Estimates, from a fitted model

For each compound: ML-estimated band gap [eV]; ML-estimated enthalpy of formation [eV/at.]; ML-estimated bulk modulus [GPa]; ML-estimated high-frequency permittivity
NdSO = 2.46 -2.9 101 5.5
Sr4Cl0.05OBr5.95 = 5.80 -2.6 32.1 3.17
CsGe₅LaO₁₂ = 4.73 -2.3 86 3.05
SnSe₁.₉₈S₀.₀₂ = 1.20 -0.42 32.2 9.2
KBiAg₂Se₃ = 1.02 -0.50 29.8 9.5
Pnma SnTe0.5S0.5 = 0.70 -0.40 34.5 17.7
Sr₄Ge₃S₉Cl₂ = 2.92 -1.6 37.5 4.36
Ce₄In₆O₁₅ = 2.82 -2.7 151 4.11
RbNiI₃ = 1.48 -0.9 15.7 4.22
Cs₀.₀₄K₀.₉₆H = 5.05 -0.30 14.1 2.60
RbTaAs₁.₄P₀.₆O₈ (No. 12) = 4.09 -2.3 35.9 3.01
TlSe₂ = 1.14 -0.20 24.6 10.8
SiPdS₃ = 2.04 -0.66 26.2 6.6
Lu₂AgPS₁₀ = 2.53 -0.9 35.6 5.7
CuBiO₂ = 1.75 -1.0 80 6.3
Cs2CuBr2O = 1.87 -1.5 16.6 3.10
Na₀.₉₇K₀.₀₃Br = 6.98 -1.9 20.3 2.57
Rb₂La₂Sb₂O₉ = 4.03 -2.6 86 3.50
Ba₃YNb₃O₁₂ = 4.03 -3.3 116 4.40
Rb₂TeF₆ = 5.00 -2.6 19.2 2.23
Rb₂LiLuCl₆ = 7.58 -2.4 23.6 2.73
RbBBe₂I₂O₃ = 6.08 -2.2 31.3 2.82
Zr₂SeI₆ = 1.92 -1.1 14.9 5.7
Sr₂CuCrO₆ = 1.21 -2.3 100 5.8
Tl₂S₃ (thallium(III) sulfide) (No. 206) = 1.69 -0.23 23.3 7.6
SrBiSe₁.₅S₁.₅ (No. 19) = 0.99 -1.1 39.3 10.2
EuMnW₂O₉ (No. 62) = 3.22 -2.5 103 4.42
InGe₀.₃₁Sn₀.₆₉Se = 0.73 -0.41 35.6 11.1
GeTe₀.₉Se₀.₁ = 0.65 -0.21 36.5 37.5
Ga₀.₉₄Fe₁.₀₆O₃ = 2.24 -2.0 206 4.79
Cc CuHgAsO3 = 2.01 -0.9 50.0 5.0
InCoO₃ = 1.48 -1.6 204 5.7